{"compound": "TaSb3S10", "space_group": "P4", "system": "neutral S vacancy, S-rich", "method": "ML-r2SCAN meta-GGA", "defect formation energy [eV]": 0.4}
{"compound": "Mn₃SiTa₉", "space_group": "#194", "system": "neutral missing tantalum atom, Ta-rich", "method": "ML-r2SCAN meta-GGA", "defect formation energy [eV]": 2.8}
{"compound": "GeIrNi₄O₈", "space_group": "#216", "system": "neutral missing oxygen atom, O-rich", "method": "ML-r2SCAN+U", "defect formation energy [eV]": 3.6}
{"compound": "Al₂O₆SnZn", "space_group": "#12", "system": "neutral missing tin atom, Sn-rich", "method": "ML-r2SCAN meta-GGA", "defect formation energy [eV]": 10.6}
{"compound": "S₄SnTe", "space_group": "#14", "system": "neutral missing sulfur atom, S-rich", "method": "ML-r2SCAN meta-GGA", "defect formation energy [eV]": 0.7}
{"compound": "Lu₂O₅Ti", "space_group": "#7", "system": "neutral missing titanium atom, Ti-rich", "method": "ML-r2SCAN meta-GGA", "defect formation energy [eV]": 14.3}
{"compound": "Al₃Co₂Y₂", "space_group": "#12", "system": "neutral missing aluminum atom, Al-rich", "method": "ML-r2SCAN meta-GGA", "defect formation energy [eV]": 2.5}
{"compound": "CoHfRhSn", "space_group": "#216", "system": "neutral missing cobalt atom, Co-rich", "method": "ML-r2SCAN meta-GGA", "defect formation energy [eV]": 0.4}
{"compound": "Bi₅HfY₃", "space_group": "#193", "system": "neutral missing bismuth atom, Bi-rich", "method": "ML-r2SCAN+rVV10", "defect formation energy [eV]": 1.3}
{"compound": "BrFORa₂", "space_group": "#156", "system": "neutral missing bromine atom, Br-rich", "method": "ML-r2SCAN meta-GGA", "defect formation energy [eV]": 4.6}
{"compound": "As₃Li₂O₂₃Re₂Sc₃Sr₃", "space_group": "#2", "system": "neutral missing oxygen atom, O-rich", "method": "ML-HSE06 hybrid DFT", "defect formation energy [eV]": 1.7}
{"compound": "Cs5InTe3", "space_group": "P1", "system": "neutral Cs vacancy, Cs-rich", "method": "ML-r2SCAN meta-GGA", "defect formation energy [eV]": 1.8}
{"compound": "Fe5HgSe", "space_group": "P4/mmm", "system": "neutral Se vacancy, Se-rich", "method": "ML-r2SCAN meta-GGA", "defect formation energy [eV]": 2.0}
{"compound": "Al23O7", "space_group": "C2/m", "system": "neutral O vacancy, O-rich", "method": "ML-r2SCAN meta-GGA", "defect formation energy [eV]": 5.1}
{"compound": "BaGa₄O₇", "space_group": "#15", "system": "neutral missing oxygen atom, O-rich", "method": "ML-r2SCAN meta-GGA", "defect formation energy [eV]": 4.0}
{"compound": "Fe3Pd2", "space_group": "P4/mmm", "system": "neutral Pd vacancy, Pd-rich", "method": "ML-r2SCAN meta-GGA", "defect formation energy [eV]": 1.8}
{"compound": "CaN₂SnZn", "space_group": "#61", "system": "neutral missing nitrogen atom, N-rich", "method": "ML-r2SCAN meta-GGA", "defect formation energy [eV]": 1.7}
{"compound": "B₃Ru₇", "space_group": "#186", "system": "neutral missing ruthenium atom, Ru-rich", "method": "ML-r2SCAN meta-GGA", "defect formation energy [eV]": 1.3}
{"compound": "Mg2B", "space_group": "I4/mcm", "system": "neutral Mg vacancy, Mg-rich", "method": "ML-r2SCAN meta-GGA", "defect formation energy [eV]": 1.0}
{"compound": "O₆Pb₂Te", "space_group": "#163", "system": "neutral missing oxygen atom, O-rich", "method": "ML-r2SCAN+U", "defect formation energy [eV]": 2.1}
{"compound": "AsGaO₆Ti", "space_group": "#2", "system": "neutral missing gallium atom, Ga-rich", "method": "ML-r2SCAN meta-GGA", "defect formation energy [eV]": 9.4}
{"compound": "Al4SbSiTe3", "space_group": "P3m1", "system": "neutral Te vacancy, Te-rich", "method": "ML-r2SCAN+rVV10", "defect formation energy [eV]": 2.8}
{"compound": "AlGeO₈PPb", "space_group": "#144", "system": "neutral missing oxygen atom, O-rich", "method": "ML-HSE06 hybrid DFT", "defect formation energy [eV]": 1.5}
{"compound": "Ca₄In₂O₇", "space_group": "#194", "system": "neutral missing oxygen atom, O-rich", "method": "ML-r2SCAN meta-GGA", "defect formation energy [eV]": 3.9}
{"compound": "Ca₃Se₄Sr", "space_group": "#122", "system": "neutral missing strontium atom, Sr-rich", "method": "ML-r2SCAN+rVV10", "defect formation energy [eV]": 6.8}
{"compound": "CoHf", "space_group": "Pm-3m", "system": "neutral Hf vacancy, Hf-rich", "method": "ML-r2SCAN meta-GGA", "defect formation energy [eV]": 3.4}
{"compound": "B₆Cr₄Rh", "space_group": "#65", "system": "neutral missing chromium atom, Cr-rich", "method": "ML-r2SCAN meta-GGA", "defect formation energy [eV]": 1.9}
{"compound": "Ba3Ti3O8", "space_group": "P-1", "system": "neutral Ba vacancy, Ba-rich", "method": "ML-r2SCAN+U", "defect formation energy [eV]": 3.4}
{"compound": "Ag₂In₂LaMg₂", "space_group": "#166", "system": "neutral missing indium atom, In-rich", "method": "ML-r2SCAN meta-GGA", "defect formation energy [eV]": 1.7}
{"compound": "RuIrTaSe6", "space_group": "P-31c", "system": "neutral Ru vacancy, Ru-rich", "method": "ML-r2SCAN+rVV10", "defect formation energy [eV]": 1.6}
{"compound": "ClEu₂FH₂O₂", "space_group": "#5", "system": "neutral missing chlorine atom, Cl-rich", "method": "ML-r2SCAN meta-GGA", "defect formation energy [eV]": 3.8}
{"compound": "copper cadmium germanium sulfide (Cu₂CdGeS₄)", "space_group": "#31", "system": "neutral missing cadmium atom, Cd-rich", "method": "ML-r2SCAN meta-GGA", "defect formation energy [eV]": 1.9}